At the ML-r²SCAN level, tetragonal Sc13V11Ga2Ru in #99 shows a ħω_p of 1.79 eV. At the ML-r²SCAN level, monoclinic Ti4NbFeB4 in #12 shows a ħω_p of 2.52 eV.